# ML estimates for possibly hypothetical materials (not calculations)

| formula | theory | remark | result |
|---|---|---|---|
| In<sub>0.125</sub>Al<sub>0.875</sub>P/In<sub>0.625</sub>Al<sub>0.1875</sub>Ga<sub>0.1875</sub>As heterostructure on In<sub>0.0625</sub>Ga<sub>0.9375</sub>As(001) | ML-HSE06 with spin–orbit coupling | this method failed a lab check | valence band offset (In<sub>0.125</sub>Al<sub>0.875</sub>P relative to In<sub>0.625</sub>Al<sub>0.1875</sub>Ga<sub>0.1875</sub>As) -0.90 eV |
| InAs<sub>0.125</sub>P<sub>0.875</sub>/Zn<sub>0.4375</sub>Cd<sub>0.3125</sub>Mg<sub>0.25</sub>S<sub>0.1875</sub>Se<sub>0.8125</sub> heterostructure on AlAs(001) | ML-HSE06 with spin–orbit coupling | this method failed a lab check | valence band offset (InAs<sub>0.125</sub>P<sub>0.875</sub> relative to Zn<sub>0.4375</sub>Cd<sub>0.3125</sub>Mg<sub>0.25</sub>S<sub>0.1875</sub>Se<sub>0.8125</sub>) 0.85 eV |
| Zn<sub>0.25</sub>Cd<sub>0.75</sub>Se/ZnSe<sub>0.1875</sub>Te<sub>0.8125</sub> heterostructure on InP(001) | ML-HSE06 with spin–orbit coupling | this method failed a lab check | valence band offset (Zn<sub>0.25</sub>Cd<sub>0.75</sub>Se relative to ZnSe<sub>0.1875</sub>Te<sub>0.8125</sub>) -0.78 eV |
| Zn<sub>0.4375</sub>Cd<sub>0.5625</sub>Se/Al<sub>0.3125</sub>Ga<sub>0.6875</sub>Sb heterostructure on InSb(001) | ML-HSE06 with spin–orbit coupling | this method failed a lab check | valence band offset (Zn<sub>0.4375</sub>Cd<sub>0.5625</sub>Se relative to Al<sub>0.3125</sub>Ga<sub>0.6875</sub>Sb) -1.00 eV |
| CdTe/GaAs<sub>0.875</sub>Sb<sub>0.125</sub> heterostructure on InP(001) | ML-HSE06 with spin–orbit coupling | this method failed a lab check | valence band offset (CdTe relative to GaAs<sub>0.875</sub>Sb<sub>0.125</sub>) 0.03 eV |
| In0.25Ga0.75As0.25P0.75/In0.25Al0.375Ga0.375As0.75P0.25 on GaAs(001) | ML-HSE06 with spin–orbit coupling | this method failed a lab check | valence band offset (In<sub>0.25</sub>Ga<sub>0.75</sub>As<sub>0.25</sub>P<sub>0.75</sub> relative to In<sub>0.25</sub>Al<sub>0.375</sub>Ga<sub>0.375</sub>As<sub>0.75</sub>P<sub>0.25</sub>) -0.06 eV |
| MgSe/GaAs0.25Sb0.75 on In0.5Al0.5P(001) | ML-HSE06 with spin–orbit coupling | this method failed a lab check | valence band offset (MgSe relative to GaAs<sub>0.25</sub>Sb<sub>0.75</sub>) -2.49 eV |
| Hg<sub>0.625</sub>Mg<sub>0.375</sub>Se/In<sub>0.375</sub>Ga<sub>0.625</sub>As<sub>0.5</sub>Sb<sub>0.5</sub> heterostructure on InAs(001) | ML-HSE06 with spin–orbit coupling | this method failed a lab check | valence band offset (Hg<sub>0.625</sub>Mg<sub>0.375</sub>Se relative to In<sub>0.375</sub>Ga<sub>0.625</sub>As<sub>0.5</sub>Sb<sub>0.5</sub>) -0.95 eV |
| In<sub>0.3125</sub>Al<sub>0.4375</sub>Ga<sub>0.25</sub>N/In<sub>0.125</sub>Al<sub>0.875</sub>N heterostructure on AlN(0001) | ML-HSE06 with spin–orbit coupling | this method failed a lab check | valence band offset (In<sub>0.3125</sub>Al<sub>0.4375</sub>Ga<sub>0.25</sub>N relative to In<sub>0.125</sub>Al<sub>0.875</sub>N) 0.63 eV |
| In<sub>0.125</sub>Ga<sub>0.875</sub>As<sub>0.1875</sub>Sb<sub>0.8125</sub>/Al<sub>0.0625</sub>Ga<sub>0.9375</sub>As<sub>0.3125</sub>Sb<sub>0.6875</sub> heterostructure on GaSb(001) | ML-HSE06 with spin–orbit coupling | this method failed a lab check | valence band offset (In<sub>0.125</sub>Ga<sub>0.875</sub>As<sub>0.1875</sub>Sb<sub>0.8125</sub> relative to Al<sub>0.0625</sub>Ga<sub>0.9375</sub>As<sub>0.3125</sub>Sb<sub>0.6875</sub>) 0.02 eV |
| In<sub>0.75</sub>Ga<sub>0.25</sub>As/In<sub>0.5</sub>Ga<sub>0.5</sub>P<sub>0.75</sub>Sb<sub>0.25</sub> heterostructure on InP(001) | ML-HSE06 with spin–orbit coupling | this method failed a lab check | valence band offset (In<sub>0.75</sub>Ga<sub>0.25</sub>As relative to In<sub>0.5</sub>Ga<sub>0.5</sub>P<sub>0.75</sub>Sb<sub>0.25</sub>) 0.01 eV |
| InP/InSb heterostructure on InP(001) | ML-HSE06 with spin–orbit coupling | this method failed a lab check | valence band offset (InP relative to InSb) -1.55 eV |
| Si<sub>0.28125</sub>Ge<sub>0.71875</sub>/Si<sub>0.78125</sub>Ge<sub>0.15625</sub>Sn<sub>0.0625</sub> heterostructure on Si(001) | ML-HSE06 with spin–orbit coupling | this method failed a lab check | valence band offset (Si<sub>0.28125</sub>Ge<sub>0.71875</sub> relative to Si<sub>0.78125</sub>Ge<sub>0.15625</sub>Sn<sub>0.0625</sub>) 0.34 eV |
| Hg<sub>0.375</sub>Mg<sub>0.625</sub>S/GaAs<sub>0.5</sub>P<sub>0.5</sub> heterostructure on AlP(001) | ML-HSE06 with spin–orbit coupling | this method failed a lab check | valence band offset (Hg<sub>0.375</sub>Mg<sub>0.625</sub>S relative to GaAs<sub>0.5</sub>P<sub>0.5</sub>) -1.25 eV |
| In<sub>0.3125</sub>Al<sub>0.3125</sub>Ga<sub>0.375</sub>P/In<sub>0.3125</sub>Ga<sub>0.6875</sub>P heterostructure on GaAs(001) | ML-HSE06 with spin–orbit coupling | this method failed a lab check | valence band offset (In<sub>0.3125</sub>Al<sub>0.3125</sub>Ga<sub>0.375</sub>P relative to In<sub>0.3125</sub>Ga<sub>0.6875</sub>P) -0.18 eV |
| InAs/In<sub>0.6875</sub>Al<sub>0.0625</sub>Ga<sub>0.25</sub>P heterostructure on InP(001) | ML-HSE06 with spin–orbit coupling | this method failed a lab check | valence band offset (InAs relative to In<sub>0.6875</sub>Al<sub>0.0625</sub>Ga<sub>0.25</sub>P) 0.50 eV |